Estimates, from a fitted model

Parameter used for P21/c Gd1.5Tm0.5B5 — ML-estimated Debye temperature Θ_D: 530 K
Rb4.8Na0.2GeP3 is known to have a room-temperature ML-estimated Debye temperature of 181 K.
Subject: Pd3Se16Ta4 ML-estimated Debye temperature
Hi, the value is 198 K.
In addition, the ML-estimated Debye temperature of AuCo4Sc is 395 kelvins.